Surrogate-model predictions

As$_{2}$Se$_{3}$(010)/ScPtSb(110) interface by estimated r2SCAN+rVV10 => work of separation per unit area 0.94 J m⁻²